These calculated values have been blurred a little, so none is exact.

Q: What is the approximate r2SCAN+rVV10 with HSE06 band edges VBM of ScAlN2 relative to SiO2 for a ScAlN2(110) (Pmc21) [wurtzite (10-10)]/SiO2(01-11) (P3221) junction? A: about 3.23 eV.
In the case of the Rh(F) alloy at 550 K, the GB segregation free energy from approximate r2SCAN meta-GGA is about -1.44 eV.
In approximate r2SCAN meta-GGA, the upper bound on the 3D migration barrier associated with the Ga–vacancy pair moving on the Ge sublattice in rutile GeO2 (P42/mnm, tetragonal, q = -5) (remark: The guest and the vacancy have formal charges of one sign, so they may repel, and be kept together only by the definition) is about 3.22 eV.
Property: migration barrier along [0 0 1]; system: the Ta–vacancy pair moving on the Zr sublattice in monoclinic ZrO2 (P21/c, monoclinic, q = -3); approximate r2SCAN meta-GGA value: about 3.32 eV.
According to approximate r2SCAN+rVV10 with HSE06 band edges, the VBM of Sc2S3 relative to Ar for Fddd Sc2S3(001) on Fm-3m Ar(110) equals 5.6 eV.
Checked the approximate HSE06 + SOC VBM of InP relative to InAs0.6875P0.3125 for the interface of InP with InAs1−xPx (x = 0.3125), (001) orientation, at the in-plane lattice constant of InAs0.6875P0.3125 and got about -0.17 eV.
Within the approximate r2SCAN meta-GGA approximation, the upper bound on the 3D migration barrier for interstitial Zr (Zr_i) diffusion in wurtzite AlN (P63mc, hexagonal, q = +2) takes the value about 2.33 eV.
Note that the approximate r2SCAN meta-GGA energy change on moving the dopant from the main interface site to the N site in the sixth atomic layer on the GaN side for Bi in place of N at the interface of Al0.25Ga0.75N on GaN(0001) (2.85×10¹⁴ per cm²) is 0.0 eV.
Approximate HSE06 hybrid DFT (-1/-2) charge transition level above the VBM for N on O's site next to Zr on Al's site in α-Al2O3 (R-3c): about 8.1 eV.
